Estimates, from a fitted model

For each compound: ML-estimated Knoop hardness [GPa]; ML-estimated Young's modulus [GPa]
As<sub>6</sub>SO<sub>12</sub> 2.13 36
LaSmCuS<sub>3</sub> 3.06 90
HfSNb 6.9 210
Y<sub>3</sub>Co<sub>12.35</sub>Cu<sub>0.65</sub>B<sub>2</sub> 8.0 180
RbHf3O8 9.3 180
Cr<sub>0.2</sub>Te<sub>0.8</sub> 1.65 46
Sm<sub>0.7</sub>Er<sub>0.3</sub>H<sub>3</sub>O<sub>3</sub> 3.36 79
LaMgSi (space group P4/nmm) 4.15 100
Ti<sub>2</sub>Al<sub>0.9</sub>Sn<sub>0.1</sub>C 5.2 260
Mn4Al0.8Zn0.2N3 9.5 210
DyP<sub>6</sub> 6.0 90
ErMn2P2 5.8 150
Al<sub>4</sub>Fe 5.6 170
cubic TiAl<sub>4</sub>C<sub>5</sub> (space group Fm-3m, No. 225) 15.4 310
HfNi2Ge 5.1 150
GdMg<sub>3</sub>Si 3.58 100
orthorhombic iron(III) sulfide (space group Pbcn, No. 60) 3.50 110